RbInCd7Te12 (P1) by ML-GGA-PBEsol → K_0 21 GPa
K2Co2O5 (No. 63) by ML-r²SCAN → K_0 37 GPa
CuFeGaO4 (No. 74) by ML-r²SCAN+U → K_0 189 GPa
Cs6Y3Mg3C31 (No. 166) by ML-r²SCAN+D4 → K_0 72 GPa
K2La2S3 (No. 166) by ML-r²SCAN+rVV10 → K_0 25 GPa
V5As3P2 (No. 51) by ML-r²SCAN → K_0 126 GPa
V11CrB8 (No. 10) by ML-r²SCAN → K_0 271 GPa
Ra2Al3O6 (No. 217) by ML-r²SCAN → K_0 84 GPa
CsK4GeO3(NH)(NH2) (No. 1) by ML-r²SCAN → K_0 25 GPa
Fe3TiCo8 (R3m) by ML-r²SCAN → K_0 195 GPa
Ca8La2Nd2Y2O11 (No. 11) by ML-r²SCAN → K_0 88 GPa
Ca2AgIn5 (No. 139) by ML-r²SCAN → K_0 46 GPa
GaAg3SnBi6S3O20 (P-1) by ML-r²SCAN+rVV10 → K_0 58 GPa
Al4VCrAu12 (No. 164) by ML-r²SCAN → K_0 137 GPa
Ba7Ir2Te2 (Imm2) by ML-r²SCAN → K_0 24 GPa
Ta2ZnCu3P2O14 (No. 2) by ML-r²SCAN+U → K_0 129 GPa
RbLiCrO4 (No. 173) by ML-r²SCAN → K_0 28 GPa
W2ReBe4Si4 (No. 139) by ML-r²SCAN → K_0 216 GPa
BeNb2C2 (P6mm) by ML-r²SCAN → K_0 240 GPa
Tm2Mg6Ag3PtAu6 (Pmmm) by ML-r²SCAN → K_0 95 GPa
Au5Ru6Cu (No. 44) by ML-r²SCAN → K_0 200 GPa
Y3Sc3Ti2C3N3 (No. 160) by ML-GGA-PBEsol → K_0 133 GPa
V2MgGeSe4 (No. 82) by ML-r²SCAN → K_0 54 GPa
CuFeI2Cl2 (No. 5) by ML-r²SCAN+rVV10 → K_0 14 GPa
Mg3Ir6PdO7 (No. 166) by ML-r²SCAN → K_0 230 GPa
BeAl2Co4Si8N5 (No. 12) by ML-r²SCAN → K_0 206 GPa
Zn4Ni6MoO12 (No. 148) by ML-r²SCAN+U → K_0 186 GPa
AgCdZnAlS4 (Pmn21) by ML-r²SCAN → K_0 69 GPa
NiSrFe4O8 (P2/c) by ML-r²SCAN → K_0 132 GPa
Ni4CuN (No. 15) by ML-r²SCAN → K_0 205 GPa
Rb3Hg4NbSe8 (No. 14) by ML-r²SCAN → K_0 16 GPa
Cs2CaYbP2 (P-4m2) by ML-r²SCAN+rVV10 → K_0 26 GPa